Calculated results with some random noise added

Task: estimate the approximate HSE06 result for Re on W's site next to a vacancy of Se in 2H-WSe2 in P63/mmc (remark: the donor level of Re_W is probably too deep).
Answer: binding energy (positive if they attract) (Fermi level at the valence band's top) -0.28 eV

Task: estimate the approximate HSE06 result for Ge on Zr's site next to Ti on Zr's site in monoclinic ZrO2 in P21/c.
Answer: transition level above valence band (-2/-3) 3.97 eV

Task: estimate the approximate HSE06 result for C on O's site next to interstitial Li in β-Ga2O3 in C2/m (remark: the host may rearrange around C_O–Li_i(+3)).
Answer: transition level above valence band (+3/+1) 1.73 eV

Q: What does approximate HSE06 give for N on O's site next to interstitial H in monoclinic HfO2 in P21/c (remark: the host may rearrange around N_O–H_i(+6); N_O–H_i(+6) may not be converged; the host may rearrange around N_O–H_i(+5); N_O–H_i(+5) may not be converged)?
A: The transition level above valence band (+6/+5) is 0.33 eV.

Q: What does approximate HSE06 give for Mg on Al's site next to a vacancy of O in alpha-Al2O3 in R-3c?
A: The binding energy (positive if they attract) (Mg_Al(-1) + v_O(0) → Mg_Al–v_O(-1)) is 0.03 eV.

Task: estimate the approximate HSE06 result for Mg on Si's site next to a vacancy of C in 4H-SiC in P63mc (remark: at or just beyond a band edge in HSE06).
Answer: transition level above valence band (+2/+1) 0.26 eV

Q: What does approximate HSE06 give for In on Ga's site next to interstitial H in zinc-blende GaAs in F-43m?
A: The transition level above valence band (+1/-1) is 1.22 eV.

Q: What does approximate HSE06 give for the complex formed by a Ni interstitial defect and a substitutional P dopant in diamond cubic elemental silicon in Fd-3m?
A: The binding energy (positive if they attract) (P_Si(+1) + Ni_i(0) + e⁻ → P_Si–Ni_i(0)) is -0.02 eV.

Q: What does approximate HSE06 give for the complex formed by a H interstitial defect and a H interstitial defect in hafnium zirconate in Pc (ordered alloy)?
A: The transition level above valence band (0/-2) is 4.23 eV.

Q: What does approximate HSE06 give for the complex formed by a Ge atom occupying an Al lattice site and a C atom occupying a N lattice site in wurtzite aluminium nitride?
A: The binding energy (positive if they attract) (C_N(-1) + Ge_Al(-1) → C_N–Ge_Al(-2)) is -0.14 eV.